Machine-learning estimates, not calculations

SiGe, ordered as zinc blende (the real alloy is random), B on the Si site paired with a C_i interstitial by surrogate HSE06 -> energy gain upon B_Si(-1) + C_i(0) → B_Si–C_i(-1) 0.77 eV